amorphous Si51Ge19Te30 was studied in ML-r²SCAN (remark: a learned potential made the glass), where its low-frequency dielectric constant equals 16.4. Within ML-r²SCAN, Ir alloyed with Mo (T = 750 K) is found to have a GB segregation free energy of -0.15 eV.